Estimates, from a fitted model

compound | ML-estimated bandgap [eV]
Ga3Cd2Ag3S8 is 2.42
Al1.6Ga0.4NiO4 is 3.71
Cd0.15Hg0.85S is 1.30
Ag2Fe6Ba4GeS13 is 0.87
Al0.8B0.2N is 5.91
InLaBa2S5 is 3.00
Ca3Bi0.848Nb0.212N0.97O0.05 is 0.85
K3Nd2In5Fe6O21 is 2.10
AlRbSi3O8 (P-1) is 7.40
HgZn6Se6S is 1.86
Zn0.6Cd0.4HgTe2 is 0.59
SiB6Se (Cmce) is 2.85
Rb2NaHoF6 is 9.95
Mn2AgS4P is 2.55
BaCu2Ge0.2Sn0.8S4 is 2.06
AgGaSnS4 is 2.35
GaLi3O3 is 5.79
As2H18C5.9In0.1BrN (P21/c) is 3.91
GaY4BS9 is 2.68
EuMoH3O3 is 1.78
Y3.61Sc0.39S6 is 2.50
Ge0.25Si0.75PtAs is 0.75
Tl2SeI6 is 1.22
TlKS2 is 2.26